Machine-learning estimates, not calculations

Compound, Symmetry, System, Theory, Remark, Result
monoclinic hafnium dioxide, P21/c, complex of fluorine on the oxygen site and niobium on the hafnium site, ML-HSE06, shallow levels aren't counted, donor level (+/0) above Ev 4.12 eV
hafnium zirconate, Pc, "complex of tungsten on the hafnium site and zinc on the zirconium site, ordered alloy phase", estimated HSE06, shallow levels aren't counted, double acceptor level (-/2-) above Ev 3.88 eV
bixbyite indium sesquioxide, -, "gallium hopping between interstitial positions, triply positive", ML-predicted r²SCAN, -, migration barrier 1.06 eV
zinc telluride, -, "sulfur hopping between interstitial positions, doubly negative", estimated r²SCAN, -, migration barrier 1.21 eV
rutile germanium oxide, -, complex of lanthanum on the germanium site and nickel at an interstitial site, ML-HSE06, -, "association energy (La_{Ge}[0] + Ni_{i}[2+] ⇌ (La_{Ge}-Ni_{i})[2+], positive means attraction) 0.67 eV"
gallium(III) arsenide, -, complex of germanium on the gallium site and the arsenic self-interstitial, ML-HSE06, -, "association energy (Fermi level at the conduction band minimum, positive means attraction) 0.68 eV"
cassiterite (stannic oxide), -, complex of magnesium on the tin site and zinc on the tin site, estimated HSE06, shallow levels aren't counted, acceptor level (0/-) below Ec 1.76 eV
zinc(II) selenide, -, "molybdenum hopping between interstitial positions, triply positive", estimated r²SCAN, -, migration barrier 1.29 eV
sinoite (disilicon dinitride oxide), -, complex of magnesium on the silicon site and hydrogen at an interstitial site, estimated HSE06, shallow levels aren't counted, donor level (+/0) above Ev 0.63 eV
ordered zincblende SiGe, -, "nickel hopping between interstitial positions, net charge 0", ML-HSE06, -, migration barrier 0.45 eV
cadmium(II) telluride, -, complex of gallium on the cadmium site and nitrogen on the tellurium site, estimated HSE06, -, "association energy (Ga_{Cd}[+] + N_{Te}[-] ⇌ (Ga_{Cd}-N_{Te})[0], positive means attraction) 0.36 eV"
4H-carborundum, -, complex of fluorine on the carbon site and chlorine at an interstitial site, estimated HSE06, -, "association energy (Fermi level at the valence band maximum, positive means attraction) -0.01 eV"
2H-WS2, P63/mmc, Ga on W's site next to Ti on W's site, ML-HSE06, -, "association energy (Ga_{W}[2-] + Ti_{W}[-] ⇌ (Ga_{W}-Ti_{W})[3-], positive means attraction) -0.62 eV"
monoclinic ZrO2, P21/c, Hf on Zr's site next to interstitial Mn, ML-HSE06, -, "association energy (Hf_{Zr}[0] + Mn_{i}[+] ⇌ (Hf_{Zr}-Mn_{i})[+], positive means attraction) 0.05 eV"
h-boron nitride, P63/mmc, complex of hafnium on the boron site and molybdenum on the boron site, ML-predicted HSE06, shallow levels aren't counted, donor level (+/0) above Ev 3.29 eV
β-trisilicon tetranitride, -, complex of selenium on the nitrogen site and antisite silicon on the nitrogen sublattice, estimated HSE06, -, "association energy (Se_{N}[+] + Si_{N}[-] ⇌ (Se_{N}-Si_{N})[0], positive means attraction) 0.84 eV"
C, Fd-3m, B on C's site next to Sb on C's site, ML-predicted HSE06, -, "association energy (neutral pair from neutral constituents, positive means attraction) 6.23 eV"
magnesia, -, complex of zirconium on the magnesium site and an oxygen-site vacancy, ML-estimated HSE06, shallow levels aren't counted, donor level (+/0) above Ev 5.29 eV
elemental silicon, -, complex of aluminum on a lattice site and iodine on a lattice site, surrogate HSE06, -, "association energy (Fermi level at the conduction band minimum, positive means attraction) 1.03 eV"
aluminium nitride, -, complex of iron on the aluminum site and silicon on the nitrogen site, ML-estimated HSE06, shallow levels aren't counted, acceptor level (0/-) below Ec 2.59 eV
wurtzite GaN, P63mc, S on N's site next to interstitial Cr, ML-HSE06, shallow levels aren't counted, transition level (4+/3+) above Ev 0.09 eV
θ-Al2O3, C2/m, "Ta on Al's site next to interstitial vanadium (V, which isn't a vacancy)", ML-estimated HSE06, -, "association energy (neutral pair from neutral constituents, positive means attraction) 1.34 eV"
indium(III) phosphide, -, "rhenium hopping between interstitial positions, doubly positive", ML-predicted r²SCAN, -, migration barrier 1.33 eV
alpha-quartz silicon dioxide, -, complex of phosphorus on the silicon site and the silicon self-interstitial, ML-predicted HSE06, -, "association energy (neutral pair from neutral constituents, positive means attraction) 2.9 eV"